Estimates, from a fitted model

# ML-estimated Debye temperature [kelvin]; ML-estimated compression modulus [gigapascals]; ML-estimated total thermal conductivity [W/mK]; ML-estimated enthalpy of formation [eV per atom]; ML-estimated shear modulus [GPa]
La2HgS4 is 224 64 1.05 -1.85 26
SbCr2 is 311 90 9.6 -0.03 45
Na4Rb6Se5 is 180 20 1.29 -1.28 9
CeOs4Sn12 is 253 100 3.26 -0.18 52
Ti3Ge is 375 120 12.5 -0.48 62
MgGa2Sb is 218 46 9.5 -0.20 19
GeNi5Pr is 347 140 17.1 -0.42 55
MgGe is 347 54 14.8 -0.21 31
GdSiP is 380 90 7.9 -1.08 59
AgZn2GaS4 [F-43m, #216] is 298 72 2.36 -0.83 28
CeAu2La is 151 66 12.2 -0.77 21
NbVTiW is 321 180 25.7 -0.06 59
Zr6Si2B is 420 130 19.8 -0.77 90
HfNbLu is 200 90 16.6 -0.07 36
TaONi2 is 328 240 14.4 -0.96 80
CdSiAg2S4 is 230 61 0.56 -0.57 17
TaTe0.36Se1.64 is 179 49 4.59 -0.82 26
BaTe2C2 is 154 24 1.75 -0.33 11
Nb2O17Sr4Te2Zn2 is 411 120 1.07 -2.49 57
Ca4Co4Si5 is 395 53 25.7 -0.54 47
Mg0.92Ba0.08S [Fm-3m] is 456 68 3.47 -1.77 44
NiPd6.9Pt0.1 is 291 190 67 -0.02 55
SrYZn3GaO7 [P63mc, #186] is 416 120 4.25 -2.51 48
LaOs4Ga12 is 309 120 5.7 -0.33 64